Surrogate-model predictions

formula; method; remark; work of interfacial separation [J/m^2]
PtS2(0001) (P-3m1) covered by Ni(100) (Fm-3m); ML-r2SCAN+rVV10; this method failed a lab check: work of separation; 2.32